These calculated values have been blurred a little, so none is exact.

The ε(1-/3-) − E<sub>v</sub> obtained with approximate PBE0 for the C<sub>Si</sub>–P<sub>Si</sub> complex in β-Si<sub>3</sub>N<sub>4</sub> is about 4.76 eV.
For the ε(2-/3-) − E<sub>v</sub> of the B<sub>C</sub>–Mg<sub>Si</sub> complex in 4H-SiC (remark: B_C–Mg_Si can rearrange into a lower defect), approximate r2SCAN meta-GGA yields about 2.58 eV.
Note on the Sn<sub>Hf</sub>–W<sub>Hf</sub> complex in m-HfO<sub>2</sub>: ε(2-/3-) − E<sub>v</sub> with approximate r2SCAN meta-GGA is about 4.62 eV.
Method: approximate HSE06 hybrid DFT; property: ε(2+/1-) − E<sub>v</sub>; structure: the N<sub>O</sub>–Si<sub>Hf</sub> complex in monoclinic HfO<sub>2</sub>; value: about 1.8 eV.
The ε(2+/1+) − E<sub>v</sub> obtained with approximate HSE06 hybrid DFT for the F<sub>O</sub>–V<sub>Al</sub> complex in rhombohedral LaAlO<sub>3</sub> (remark: the host may rearrange around F_O–v_Al(+2); the host may rearrange around F_O–v_Al(+1)) is 0.11 eV.
The ε(1+/0) − E<sub>v</sub> for Y on Zr's site next to interstitial H in monoclinic ZrO2 (P21/c), according to approximate PBE0, is about 0.6 eV.
Modelling V<sub>O</sub> in cubic Sc<sub>2</sub>O<sub>3</sub> (Ia-3, #206) (remark: at or just beyond a band edge in HSE06) with approximate PBE0, one finds that the ε(1-/2-) − E<sub>v</sub> is about 6.18 eV.
For Mg on Si's site next to interstitial H in α-quartz SiO2 (P3221) (remark: the host may rearrange around Mg_Si–H_i(+1)), the ε(1+/0) − E<sub>v</sub> at the approximate PBE0 level of theory is 1.47 eV.
The predicted ε(0/1-) − E<sub>v</sub> for the Ge<sub>Si</sub>–Mg<sub>Si</sub> complex in α-quartz SiO<sub>2</sub>, using approximate HSE06 hybrid DFT, is 2.09 eV.
In the approximate HSE06 hybrid DFT description of the V<sub>P</sub>–H<sub>i</sub> complex in zinc-blende GaP (remark: v_P–H_i can rearrange into a lower defect), the ε(2+/0) − E<sub>v</sub> is about 0.8 eV.
The entry for the C<sub>O</sub>–In<sub>Ga</sub> complex in monoclinic Ga<sub>2</sub>O<sub>3</sub> (remark: the host may rearrange around C_O–In_Ga(+2)) records the approximate PBE0 ε(2+/0) − E<sub>v</sub> as 2.30 eV.
